Properties predicted by machine learning for known or invented materials (not calculations):

| formula | symmetry | system | method | remark | result |
|---|---|---|---|---|---|
| Si0.92Na0.08O0.327N1.035 glass | - | - | ML-r2SCAN | a learned potential made the glass | DC dielectric constant 7.8 |
| orthorhombic Ti6Fe5Ir | Immm | - | ML-r2SCAN | - | Drude plasma frequency 3.97 eV |
| Nb2Ni3Pt | P63/mmc | (10-12) surface | ML-r2SCAN | - | E_vac − E_F 4.15 eV |
| Ni3Sn4(100) contact on SiO2(101) (I-42d) | - | - | ML-r2SCAN+rVV10 with HSE06 band edges | this method failed a lab check | Schottky barrier height for electrons 3.44 eV |
| Ir4Si5(001) contact on hexagonal Si3N4(0001) | - | - | ML-r2SCAN+rVV10 with HSE06 band edges | this method failed a lab check | Schottky barrier height for electrons 3.95 eV |
| monoclinic PrNiAs2 | C2/m | - | ML-r2SCAN | - | Drude plasma frequency 3.56 eV |
| monoclinic Cs3La2ScCu3Se9 | Pc | (11-1) surface | ML-r2SCAN | - | surface formation energy 0.30 J m-2 |
| trigonal RbU2Ga2BiBr6Cl6 | P-31c | - | ML-r2SCAN+U | - | ΔH_f -1.53 eV atom⁻¹ |
| Tm0.8Ti0.2O2 deposited on single-layer MoSe2 | - | - | ML-r2SCAN with hybrid band edges | a learned potential made the glass; this method failed a lab check; 4f levels left out | conduction band offset (barrier for electrons) 2.05 eV |
| single-layer MoSe2/Tl(0001) interface | - | - | ML-r2SCAN+rVV10 | - | unrelaxed W_sep 0.48 J m-2 |
| rhombohedral AlIn6GaSe8 | R3 | - | ML-optB86b-vdW | - | ΔH_f -0.51 eV atom⁻¹ |
| Mg2C3 | C2/m | interstitial Au | an ML model of the study of a defect (r2SCAN, against HSE06's band edges, with one trapped carrier's self-interaction removed) | further charges may be stable | formation energy of the defect with the Fermi level at mid-gap, under growth conditions that favour it 5.13 eV |
| Sb18Ge10As7Se65 glass | - | - | an ML model of a learned potential | - | ρ 4.60 g/cc |
| AlGaN (Al content 6.25%)/MgZnO (Mg content 12.5%) heterojunction on a (0001) Mg0.3125Zn0.6875O substrate | - | - | ML-HSE06 + SOC | this method failed a lab check | conduction band discontinuity ΔE_c (positive if higher in Mg0.125Zn0.875O) -0.22 eV |
| Be0.9Hf0.1O1.1 deposited on single-layer WS2 | - | - | ML-r2SCAN with hybrid band edges | a learned potential made the glass; this method failed a lab check | conduction band offset (barrier for electrons) 3.19 eV |
| BaHf0.5Sn0.5O3/Y0.5Bi0.5GaO3 on SrTiO3(001) | - | - | an ML model of a dielectric-dependent hybrid + SOC | this method failed a lab check | conduction band discontinuity ΔE_c (positive if higher in Y0.5Bi0.5GaO3) -1.19 eV |